Rough figures, taken from calculations and perturbed at random

4H-SiC, B on Si's site next to interstitial H
functional: approximate HSE06
remark: at or just beyond a band edge in HSE06
transition level above valence band (-1/-2): 2.83 eV

wurtzite AlN in P63mc, 1NN complex of the S_N substitutional defect with the Ga-on-Al substitution
functional: approximate HSE06
+1/0 level relative to the VBM: 5.27 eV

monoclinic ZrO2 in P21/c, Ca on Zr's site next to Mg on Zr's site
functional: approximate HSE06
remark: the host may rearrange around Ca_Zr–Mg_Zr(0); the host may rearrange around Ca_Zr–Mg_Zr(-1)
0/-1 charge-state transition energy above the VBM: 1.7 eV

ferroelectric orthorhombic HfO2, Sc substituting for Hf with a single H interstitial as its nearest neighbour
functional: approximate HSE06
position of the +1/0 level above the VBM: 0.47 eV

alpha-quartz SiO2 in P3221, B_Si substitution next to substitutional C on the Si sublattice
functional: approximate HSE06
remark: the host may rearrange around B_Si–C_Si(+1)
thermodynamic charge transition level (+1/0) from the valence band: 0.81 eV

c-Si, Ga on Si's site next to Zn on Si's site
functional: approximate HSE06
0/-1 charge-state transition energy above the VBM: 0.08 eV

theta-Al2O3 in C2/m, Ga on Al's site next to Ga on Al's site
functional: approximate HSE06
remark: some electrons of Ga_Al–Ga_Al(-2) may be the host's own; the host may rearrange around Ga_Al–Ga_Al(-2)
transition level for 0/-2 relative to the VBM: 6.64 eV

hafnon (HfSiO4), 1NN complex of a single N atom replacing O with a single H interstitial
functional: approximate HSE06
remark: N_O–H_i(+6) may not be converged; the host may rearrange around N_O–H_i(+6)
transition level above valence band (+6/+2): 1.13 eV

β-Ga2O3, C_O-V_O complex
functional: approximate HSE06
transition level above valence band (+2/0): 3.15 eV

HfZrO4 in Pc, La substituting for Zr next to an interstitial H atom, an ordered alloy
functional: approximate HSE06
remark: the host may rearrange around La_Zr–H_i(+2)
location of ε(+2/+1) above the valence band edge: 1.24 eV

bixbyite In2O3 in Ia-3, N_O substitutional defect paired with the In vacancy at nearest-neighbour distance
functional: approximate HSE06
+4/+2 thermodynamic level (from VBM): 1.25 eV

MgO in Fm-3m, B substituting for Mg next to substitutional Na on the Mg sublattice
functional: approximate HSE06
transition level for -1/-2 relative to the VBM: 6.18 eV

A-type La2O3, nearest-neighbour pair of the La vacancy and Zr at a site normally held by La
functional: approximate HSE06
remark: the host may rearrange around Zr_La–v_La(-4); Zr_La–v_La(-4) may not be converged
transition level above valence band (-3/-4): 4.78 eV

bixbyite Sc2O3, N replacing an O atom beside an Al_Sc substitution
functional: approximate HSE06
remark: the host may rearrange around Al_Sc–N_O(+3)
+4/+3 ionization level above the VBM: 1.64 eV

cubic CaF2, V_Ca-V_F complex
functional: approximate HSE06
thermodynamic 0/-1 level above the valence band: 1.2 eV

wurtzite ZnO, Cl_O-Cu_Zn pair
functional: approximate HSE06
+1/0 ionization level above the VBM: 2.01 eV

rhombohedral LaAlO3 in R-3c, substitutional Ca on the La sublattice next to Mg substituting for Al
functional: approximate HSE06
remark: the host may rearrange around Ca_La–Mg_Al(+1)
thermodynamic charge transition level (+1/0) from the valence band: 0.18 eV

rutile GeO2 in P42/mnm, vacant Ge site immediately neighbouring the V_O defect
functional: approximate HSE06
remark: v_Ge–v_O(-4) may not be converged; v_Ge–v_O can rearrange into a lower defect; at or just beyond a band edge in HSE06
transition level above valence band (-2/-4): 3.86 eV

zircon, ZrSiO4, oxygen vacancy beside aluminum in place of one silicon atom
functional: approximate HSE06
(+1/0) level measured from the valence band maximum: 3.74 eV

diamond-cubic Ge, S at a site normally held by Ge directly beside a vacancy on the Ge sublattice
functional: approximate HSE06
ε(+1/0) − E_V: -0.1 eV

c-BN, N vacancy
functional: approximate HSE06
remark: v_N(-3) can rearrange into a lower defect; v_N(-3) has rearranged away from the named sites; v_N can rearrange into a lower defect; at or just beyond a band edge in HSE06
ε(-1/-3) referenced to the valence band edge: 5.85 eV

α-SnO in P4/nmm, In on the Sn sublattice with a single N atom replacing O as its nearest neighbour
functional: approximate HSE06
transition level for -1/-2 relative to the VBM: 0.41 eV

zinc-blende SiGe in F-43m, vacant germanium site beside antimony on the silicon site, an ordered alloy
functional: approximate HSE06
remark: Sb_Si–v_Ge(+1) can rearrange into a lower defect; Sb_Si–v_Ge(0) can rearrange into a lower defect; Sb_Si–v_Ge can rearrange into a lower defect; at or just beyond a band edge in HSE06
E(+1/0) − E_VBM: -0.1 eV

α-GaN, complex of F on the N site and an O atom occupying a N site
functional: approximate HSE06
transition level above valence band (+3/+1): 2.17 eV